Surrogate-model predictions for real and hypothetical materials:

ML-r2SCAN meta-GGA run on orthorhombic Pd₄In₃(023) (Cmcm, #63) finished: workfunction = 4.48 eV
ML-r2SCAN meta-GGA run on TiCo2Cu5Pt4Rh2 (P-1), (001) surface finished: workfunction = 4.97 eV